Surrogate-model predictions

| compound | symmetry | system | theory | remark | result |
|---|---|---|---|---|---|
| wurtzite zinc monoxide | P6₃mc, No. 186 | titanium substitutional on zinc next to a nitrogen substitutional on oxygen | ML-predicted DFT-HSE06 | - | pairing energy for N_{O}′ + Ti_{Zn}•• -> (N_{O}–Ti_{Zn})• (positive means attraction) 1.71 eV |
| α-quartz silicon(IV) oxide | P3₂21, No. 154 | diffusion of interstitial vanadium, q = +1 | ML-predicted DFT-r2SCAN | - | migration barrier 0.67 eV |
| hafnon (hafnium(IV) silicate) | - | silicon monovacancy next to a zirconium substitutional on hafnium | ML-estimated DFT-HSE06 | shallow levels aren't counted | (0/-) defect level below the bottom of the conduction band 5.08 eV |
| bixbyite yttrium sesquioxide | Ia3̄, No. 206 | diffusion of interstitial cobalt, q = 0 | ML-predicted DFT-r2SCAN | - | migration barrier 0.83 eV |